Surrogate-model predictions

{"compound": "CuAl(001) with a Ti(0001) overlayer", "method": "ML-estimated r²SCAN+rVV10", "work of separation [J/m^2]": 3.8}
{"compound": "interface between K(110) and NbSi2(11−21)", "method": "ML-estimated r²SCAN+rVV10", "remark": "this method has passed no lab check, and failed one on pairs that react", "work of separation [J/m^2]": 1}
{"compound": "Ta(110) with a Ni3Ge(111) overlayer", "method": "ML-estimated r²SCAN+rVV10", "work of separation [J/m^2]": 4.8}
{"compound": "CsBr(100) with a V2AlC(0001) overlayer", "method": "ML-estimated r²SCAN+rVV10", "remark": "this method failed a lab check: work of separation", "work of separation [J/m^2]": 0.9}
{"compound": "PrAlO3(01-12) with a Mg(0001) overlayer", "method": "ML-estimated r²SCAN+rVV10", "remark": "this method failed a lab check: work of separation", "work of separation [J/m^2]": 1}
{"compound": "YSi(010) with a HgIn(01-12) overlayer", "method": "ML-estimated r²SCAN+rVV10", "work of separation [J/m^2]": 1.6}
{"compound": "AlAsO4(0001) with an YOF(0001) overlayer", "method": "ML-estimated r²SCAN+rVV10", "work of separation [J/m^2]": 0.9}
{"compound": "interface between Ti(0001) and WO2(111)", "method": "ML-estimated r²SCAN+rVV10", "remark": "this method has passed no lab check, and failed one on pairs that react", "work of separation [J/m^2]": 4.1}